A fitted model's guesses for real and hypothetical materials (not calculations):

compound & symmetry & theory & unscreened plasma energy of free electrons [eV] \\
\hline
monoclinic AgBa$_2$La$_6$S$_4$Zn$_2$ & C2/m, #12 & ML-r²SCAN+rVV10 & 1.93 \\
monoclinic AlCu$_4$Ga & C2/m, #12 & ML-r²SCAN & 7.99 \\
Sr2Mn2AgPt2Au3 & P21 & ML-r²SCAN & 3.20 \\
trigonal Hf$_{10}$Sn$_7$ & P$\bar{3}$1m, #162 & ML-r²SCAN & 2.45 \\